A fitted model's guesses for known or invented materials (not first-principles results)

Task: estimate the ML-r2SCAN result for Na₅AgF₆ [C2/m].
Answer: bulk modulus 52 GPa

Task: estimate the ML-r2SCAN result for SrRh2GeSi [P4/nmm].
Answer: bulk modulus 124 GPa

Q: What does ML-r2SCAN give for Mn₆GeTi [Amm2]?
A: The bulk modulus is 85 GPa.

Q: What does ML-r2SCAN give for Li₇Cu₇Pd₂₈O₃₈ [P4₂/mmc]?
A: The bulk modulus is 175 GPa.